Crystal  Functional  Remark  Work of separation [J/m²]
film of tetragonal TiSb2 (101) on tetragonal BaTiO3 (100)  ML-r2SCAN+rVV10  this method failed a lab check  1.18